# Values estimated by a neural network

crystal & space group & method & result \\
\hline
Y$_{3}$Ni$_{4}$Ge$_{18}$Rh$_{3}$ & No. 65 & ML-DFT-r2SCAN & density of states at the Fermi energy including spin-orbit interaction 0.333 per eV per atom \\
Ga4Se7SO22 & Pc & ML-DFT-r2SCAN & vibrational zero-point energy 73.9 meV per atom \\